According to ML-DFT (r2SCAN), Zr4SnC2P (space group P-6m2) has a K_0 of 152 GPa.

According to ML-PBEsol with spin–orbit coupling, the lead tantalum sulfide Pb2TaS2 (space group R3m, no. 160) has a ρ(300 K) of 34 uOhm cm.